## Ti2VO5(OH) (P21/c)
ML-r²SCAN+U results
volume per atom: 9.82 Å3/atom

## monoclinic PbNi(SeO4)2 (#12)
ML-r²SCAN+U results
volume per atom: 13.9 Å3/atom

## cubic EuCaTe2 (#227)
ML-r²SCAN+rVV10 results
volume per atom: 33.7 Å3/atom

## tetragonal CsScTl4AgAu2 (#123)
ML-r2SCAN results
volume per atom: 28.6 Å3/atom

## tetragonal Na2ZnSiSe3S (#115)
ML-r²SCAN+rVV10 results
volume per atom: 22.7 Å3/atom

## tetragonal CdGaAsO (#115)
ML-r²SCAN+rVV10 results
volume per atom: 19.0 Å3/atom

## ZnGaBiSe (P3m1)
ML-r²SCAN+D4 results
volume per atom: 27.3 Å3/atom

## tetragonal Hf3Mn7Ge2 (#139)
ML-r2SCAN results
volume per atom: 15.6 Å3/atom

## tetragonal AgAlIn2Te4 (#111)
ML-r2SCAN results
volume per atom: 34.8 Å3/atom

## monoclinic La3Au2Sn4 (#12)
ML-r2SCAN results
volume per atom: 28.0 Å3/atom

## rhombohedral LuY12Sn45 (#160)
ML-r2SCAN results
volume per atom: 27.4 Å3/atom

## orthorhombic Mn24Al15Fe36Ni5 (#26)
ML-r2SCAN results
volume per atom: 12.5 Å3/atom

## cubic CdSnO3 (#221)
ML-HSE06 results
volume per atom: 12.4 Å3/atom

## orthorhombic NaRh2O4 (#59)
ML-r2SCAN results
volume per atom: 12.4 Å3/atom

## monoclinic Nb7ZnAl4 (#12)
ML-r2SCAN results
volume per atom: 16.9 Å3/atom

## monoclinic Ag2NiLu2Te5 (#8)
ML-HSE06 results
volume per atom: 28.2 Å3/atom